Q: What does ML-r2SCAN give for the (110) surface of BaBeO2 (space group I-42d)?
A: The ionization potential is 3.70 eV.

Task: estimate the ML-r2SCAN result for the (121) HgCa<sub>15</sub>Ti<sub>8</sub>O<sub>32</sub> surface (space group No. 1).
Answer: surface energy 1.08 J m⁻²